Surrogate-model predictions

compound & functional & remark & work per unit area to separate the interface into two free surfaces [J/m^2] \\
\hline
hexagonal close-packed osmium(10-10)/stannite-type silver zinc tin sulfide (001) & ML-estimated r2SCAN+rVV10 & this method failed a lab check: work of separation & 1.6 \\
cubic KHgF3(110)/B2 thallium chloride (110) & ML-estimated r2SCAN+rVV10 & - & 0.6 \\
monoclinic Ir4Si5(001)/cubic strontium oxide (100) & ML-estimated r2SCAN+rVV10 & this method failed a lab check: work of separation & 1.8 \\
cubic LaRh2(110)/cubic iron(110) & ML-estimated r2SCAN+rVV10 & - & 3.5 \\
body-centered cubic vanadium(100)/orthorhombic Hf3AlN(001) & ML-estimated r2SCAN+rVV10 & - & 3.7 \\
tetragonal Mo5Ge3(100)/tetragonal RuIn3(001) & ML-estimated r2SCAN+rVV10 & this method failed a lab check: work of separation & 2.3 \\
Pnma CaZrO3(001) on P-4m2 InGaP2(100) [zincblende (110)] & ML-estimated r2SCAN+rVV10 & - & 1.2 \\
Cmm2 V2MoO8(010) on I4/mmm Th2N2Te(101) & ML-estimated r2SCAN+rVV10 & - & 1.9 \\
cubic trimolybdenum silicide (100)/orthorhombic Ba2ZnSb2(010) & ML-estimated r2SCAN+rVV10 & this method failed a lab check: work of separation & 1.8 \\
P63/mmc NiAs(10-10) on Pmmn TaNi3(100) & ML-estimated r2SCAN+rVV10 & - & 3.2 \\
cubic lanthanum monoselenide (100)/tetragonal copper dialuminide (211) & ML-estimated r2SCAN+rVV10 & - & 1.5 \\
FeB-type titanium monoboride (101)/hexagonal aluminum diboride (10-12) & ML-estimated r2SCAN+rVV10 & - & 4 \\